Crystal & Space group & Case & Functional & Result \\
\hline
La3Sb5O12 & I-43m & temperature: 300 & ML-DFT-r2SCAN & mean lattice thermal conductivity with one isotope of each element at 300 K by the Boltzmann equation in r2SCAN 1.61 W/(m K) \\
SrSb$_{2}$S$_{4}$ & P31m & at 300 kelvin & ML-r2SCAN+rVV10 & isotopically pure lattice thermal conductivity 1.41 W/(m K) \\
Na$_{4}$WO$_{5}$ & C2/m & temperature: 300 & ML-DFT-r2SCAN & mean lattice thermal conductivity with one isotope of each element at 300 K by the Boltzmann equation in r2SCAN 3.05 W/(m K) \\
RaSiO$_{3}$ & R$\bar{3}$m & at 300 kelvin & ML-DFT-r2SCAN & isotopically pure lattice thermal conductivity 3.9 W/(m K) \\
CsCaAs & P4/nmm & at 300 kelvin & ML-r2SCAN+rVV10 & isotopically pure lattice thermal conductivity 1.65 W/(m K) \\
RbTlPdCl$_{4}$ & Pmmm & at 300 kelvin & ML-r2SCAN+rVV10 & isotopically pure lattice thermal conductivity 0.46 W/(m K) \\
Mg2BeMoN4 & I-42m & at 300 K & ML-DFT-r2SCAN & isotopically pure lattice thermal conductivity 33 W/(m K) \\
PtS2 & P-3m1 & at 300 K & ML-r2SCAN+rVV10 & isotopically pure lattice thermal conductivity 97 W/(m K) \\
Na$_{3}$InGaAs$_{3}$ & C2/c & at 300 kelvin & ML-DFT-r2SCAN & isotopically pure lattice thermal conductivity 0.86 W/(m K) \\
Rb$_{2}$PtC$_{2}$ & P$\bar{3}$m1 & - & ML-DFT-r2SCAN & mean lattice thermal conductivity with one isotope of each element at 300 K by the Boltzmann equation in r2SCAN 7.0 W/(m K) \\
Ca$_{6}$V$_{2}$Ni$_{3}$P$_{8}$O$_{32}$ & P1 & - & ML-DFT-r2SCAN & mean lattice thermal conductivity with one isotope of each element at 300 K by the Boltzmann equation in r2SCAN 1.62 W/(m K) \\
RbNaGeO$_{3}$·3H$_{2}$O & P31c & at 300 kelvin & ML-DFT-r2SCAN & isotopically pure lattice thermal conductivity 1.90 W/(m K) \\
RbLiCaZnSn4Te7 & P21 & at 300 K & ML-r2SCAN+rVV10 & isotopically pure lattice thermal conductivity 0.48 W/(m K) \\
Ce$_{3}$(BO$_{3}$)S$_{3}$ & P$\bar{1}$ & at 300 kelvin & ML-r2SCAN+U & isotopically pure lattice thermal conductivity 2.53 W/(m K) \\
barium yttrium niobate & P2$_{1}$ & at 300 kelvin & ML-DFT-r2SCAN & isotopically pure lattice thermal conductivity 1.71 W/(m K) \\
NaLiSb$_{2}$Se$_{4}$ & R$\bar{3}$m & - & ML-r2SCAN+rVV10 & mean lattice thermal conductivity with one isotope of each element at 300 K by the Boltzmann equation in r2SCAN 1.19 W/(m K) \\
KCrSnS$_{4}$ & Cm & - & ML-DFT-r2SCAN & mean lattice thermal conductivity with one isotope of each element at 300 K by the Boltzmann equation in r2SCAN 3.5 W/(m K) \\
NaIn$_{3}$GaP$_{3}$TeS & P2 & - & ML-r2SCAN+rVV10 & mean lattice thermal conductivity with one isotope of each element at 300 K by the Boltzmann equation in r2SCAN 4.8 W/(m K) \\
LaYBe$_{3}$C$_{3}$N$_{8}$ & Pna2$_{1}$ & - & ML-r2SCAN+rVV10 & mean lattice thermal conductivity with one isotope of each element at 300 K by the Boltzmann equation in r2SCAN 3.19 W/(m K) \\
Mg$_{2}$Al$_{4}$ZrSiN$_{8}$ & Immm & - & ML-r2SCAN+rVV10 & mean lattice thermal conductivity with one isotope of each element at 300 K by the Boltzmann equation in r2SCAN 19.3 W/(m K) \\
TaRuAs & F$\bar{4}$3m & - & ML-r2SCAN+rVV10 & mean lattice thermal conductivity with one isotope of each element at 300 K by the Boltzmann equation in r2SCAN 29.7 W/(m K) \\
BaGeS$_{3}$ & P2$_{1}$/c & - & ML-DFT-r2SCAN & mean lattice thermal conductivity with one isotope of each element at 300 K by the Boltzmann equation in r2SCAN 0.68 W/(m K) \\
BaThS$_{4}$ & P2$_{1}$ & at 300 kelvin & ML-DFT-r2SCAN & isotopically pure lattice thermal conductivity 1.85 W/(m K) \\
Ca2GaAsN4 & P21 & - & ML-DFT-r2SCAN & mean lattice thermal conductivity with one isotope of each element at 300 K by the Boltzmann equation in r2SCAN 8.3 W/(m K) \\